YCu3O2(SeO3)2Cl (space group Pmmn)
functional: ML-r²SCAN
remark: without LO-TO splitting
top zone-centre optical mode: 830 1/cm

Sr₄B₂AsAuS₅ (space group #5)
functional: ML-r²SCAN
remark: without LO-TO splitting
top zone-centre optical mode: 1012 1/cm

RbSCN (space group #62)
functional: ML-r2SCAN+rVV10
remark: without LO-TO splitting
top zone-centre optical mode: 2131 1/cm

ZnAl₂SnP₄ (space group #82)
functional: ML-r2SCANh
remark: without LO-TO splitting
top zone-centre optical mode: 437 1/cm

MnCl₃ (space group #160)
functional: ML-r2SCAN+U+rVV10
remark: without LO-TO splitting
top zone-centre optical mode: 348 1/cm

KAm(IO₃)₃(OH) (space group #2)
functional: ML-r2SCANh
remark: without LO-TO splitting
top zone-centre optical mode: 3083 1/cm

Sc₁₅GaHPdO₂₅ (space group #129)
functional: ML-r²SCAN
remark: without LO-TO splitting
top zone-centre optical mode: 1146 1/cm

Dy₃CoGaS₇ (space group #173)
functional: ML-r²SCAN
remark: without LO-TO splitting
top zone-centre optical mode: 394 1/cm

Cd2AsI (space group Pmn21)
functional: ML-r2SCAN+rVV10
remark: without LO-TO splitting
top zone-centre optical mode: 233 1/cm

Na₂Er₂O(AlO₃)₂ (space group #14)
functional: ML-r²SCAN
remark: without LO-TO splitting
top zone-centre optical mode: 901 1/cm

Cs₄TiSiAs₄ (space group #23)
functional: ML-r2SCANh
remark: without LO-TO splitting
top zone-centre optical mode: 429 1/cm

Cu₂ZnTiS₄ (space group #121)
functional: ML-r²SCAN
remark: without LO-TO splitting
top zone-centre optical mode: 402 1/cm

KZnBe₃F₉ (space group #188)
functional: ML-r²SCAN
remark: without LO-TO splitting
top zone-centre optical mode: 961 1/cm

Rb₄Hg₃ZrO₂F₁₀ (space group #14)
functional: ML-PBEsol+U
remark: without LO-TO splitting
top zone-centre optical mode: 689 1/cm

La₂MoO₆ (space group #15)
functional: ML-r2SCAN+U
remark: without LO-TO splitting
top zone-centre optical mode: 880 1/cm

GaAsF₅ (space group #71)
functional: ML-r2SCAN+U
remark: without LO-TO splitting
top zone-centre optical mode: 608 1/cm

Sc₂Ti₂V₃BiO₁₄ (space group #164)
functional: ML-r²SCAN
remark: without LO-TO splitting
top zone-centre optical mode: 848 1/cm

TlSn2InS4 (space group C2/m)
functional: ML-r²SCAN
remark: without LO-TO splitting
top zone-centre optical mode: 276 1/cm

Zr₄TiC₅ (space group #87)
functional: ML-r²SCAN
remark: without LO-TO splitting
top zone-centre optical mode: 647 1/cm

Sr8NdGa2Sb4IO6 (space group P-1)
functional: ML-r²SCAN
remark: without LO-TO splitting
top zone-centre optical mode: 538 1/cm

Sm₂Sc₂Si₄Se₃O₂₃ (space group #139)
functional: ML-r²SCAN
remark: without LO-TO splitting
top zone-centre optical mode: 1026 1/cm

Pb2HoAl3O8 (space group Pn-3m)
functional: ML-PBE0
remark: without LO-TO splitting
top zone-centre optical mode: 984 1/cm

InMo3Se3 (space group P63/m)
functional: ML-r²SCAN
remark: without LO-TO splitting
top zone-centre optical mode: 307 1/cm

SnCr₆O₁₆ (space group #10)
functional: ML-r2SCAN+U
remark: without LO-TO splitting
top zone-centre optical mode: 992 1/cm